Surrogate-model predictions

compound, method, remark, ideal work of separation [J/m²]
YPd3(100) deposited on hafnium carbide (100), estimated r2SCAN+rVV10, -, 2.79
cadmium diarsenide (100) deposited on indium borate (10-14), estimated r2SCAN+rVV10, -, 0.81
Zr5Si3(0001) deposited on tungsten diboride (0001), estimated r2SCAN+rVV10, -, 4.72
TiRe(100) deposited on CaGeN2(001), estimated r2SCAN+rVV10, this method failed a lab check: work of separation, 3.19
TiAl(101) on GeO2(101) (rutile structure), estimated r2SCAN+rVV10, this method failed a lab check: a work of adhesion's change between two substrates, 5.02
PdGa(100) deposited on strontium oxide (100), estimated r2SCAN+rVV10, this method failed a lab check: work of separation, 0.86
Fm-3m NbN(100) on P-4m2 InGaAs2(100) [zincblende (110)], estimated r2SCAN+rVV10, this method failed a lab check: work of separation, 1.08
scandium monotelluride (10-13) deposited on gallium germanium telluride (0001), estimated r2SCAN+rVV10, this method failed a lab check: work of separation, 0.69
germanium(110) deposited on tricalcium tungstate (10-1), estimated r2SCAN+rVV10, -, 1.24
titanium digermanide (010) deposited on Zr3AlN(001), estimated r2SCAN+rVV10, -, 2.59
Be(0001) on WO2(100) (tugarinovite structure), estimated r2SCAN+rVV10, "this method has passed no lab check, and failed one on pairs that react", 1.65
dinickel silicide (100) deposited on niobium tetratelluride (110), estimated r2SCAN+rVV10, -, 1.74